Surrogate-model predictions

Formula, Functional, Remark, Result
Al(100) deposited on Ni₅Ge₃(110), surrogate r2SCAN+rVV10, -, interface separation energy 2.83 J/m2
Nb₂AlC(0001) deposited on TiSi₂(010) (Fddd), surrogate r2SCAN+rVV10, -, interface separation energy 4.26 J/m2
bcc W(110) deposited on DyCl₃(010), surrogate r2SCAN+rVV10, this method failed a lab check: work of separation, interface separation energy 0.73 J/m2
Im-3m Li(110) on Pm-3m Pd3Sn(100), surrogate r2SCAN+rVV10, -, interface separation energy 3 J/m2
Ti(0001) on LaInO₃(001), surrogate r2SCAN+rVV10, this method failed a lab check: a work of adhesion's change between two substrates, work of interfacial separation per unit area 4.17 J/m2
TiIr₃(111) deposited on CaO₂H₂(0001), surrogate r2SCAN+rVV10, this method failed a lab check: work of separation, interface separation energy 0.6 J/m2
P63/mmc Pr(0001) on R-3c Al2O3(0001), surrogate r2SCAN+rVV10, this method failed a lab check: work of separation, interface separation energy 1.93 J/m2
Ir(110) deposited on KPrO₂(101̄4), surrogate r2SCAN+rVV10, this method failed a lab check: work of separation, interface separation energy 1.47 J/m2
Cu₃Al(100) deposited on YPO₄(110), surrogate r2SCAN+rVV10, this method failed a lab check: work of separation, interface separation energy 0.6 J/m2
NiSi₂(110) deposited on InTe(110), surrogate r2SCAN+rVV10, -, interface separation energy 0.94 J/m2
ZnSnP₂(110) deposited on BaSrTi₂O₆(100) [perovskite (110)], surrogate r2SCAN+rVV10, -, interface separation energy 0.94 J/m2
LaH₂(110) deposited on Zr₃Te(110), surrogate r2SCAN+rVV10, -, interface separation energy 1.83 J/m2